Surrogate-model predictions for possibly hypothetical materials:

Crystal	Symmetry	Method	Remark	Highest Γ-point phonon frequency [cm⁻¹]
Na6ScFe2O12	P1, no. 1	ML-r2SCAN+U	without LO-TO splitting	949
VFeRhZn	F-43m	ML-DFT (r2SCAN)	without LO-TO splitting	257
Ga2Se2S	Imm2	ML-r2SCAN+rVV10	without LO-TO splitting	377
Sr6InAl(BO3)6	R-3, no. 148	ML-r2SCANh	without LO-TO splitting	1354
Ta4CoZn	P4/mcc	ML-DFT (r2SCAN)	without LO-TO splitting	326
Sc2BiAuO6	Cmmm, no. 65	ML-DFT (r2SCAN)	without LO-TO splitting	680
PrZnSbO	P4/nmm, no. 129	ML-HSEsol	without LO-TO splitting	443
H35C32N3O10	Pm, no. 6	ML-DFT (r2SCAN)	without LO-TO splitting	3440
ZnAl2Ge2O6	P-31m, no. 162	ML-hybrid DFT (HSE06)	without LO-TO splitting	869
MgAg2SnSe4	I222, no. 23	ML-r2SCAN+rVV10	without LO-TO splitting	290
BiMgF6	P-31c, no. 163	ML-r2SCAN0	without LO-TO splitting	564
Ba5TeSe4	Immm, no. 71	ML-r2SCAN+rVV10	without LO-TO splitting	148
Na3BN2	P2_1/c, no. 14	ML-DFT (r2SCAN)	without LO-TO splitting	1686
MnCr2Cd3Ga6B8	P4/mbm	ML-DFT (r2SCAN)	without LO-TO splitting	867
BaCa(TeO4)2	R-3, no. 148	ML-DFT (r2SCAN)	without LO-TO splitting	801
Sc2Ga4WO12	R-3, no. 148	ML-DFT (r2SCAN)	without LO-TO splitting	803